Likewise, Cd₁₇Y₂ possesses an ML-estimated melting point of 910 K.
Likewise, LuLiH₄ (I4₁/a, tetragonal) possesses an ML-estimated melting point of 1200 K.
Likewise, Bi₂K₃Br₉ possesses an ML-estimated melting point of 720 K.
Likewise, K15Gd3Tl2F30 possesses an ML-estimated melting point of 880 K.
Likewise, KN₂ (Imma, orthorhombic) possesses an ML-estimated melting point of 630 K.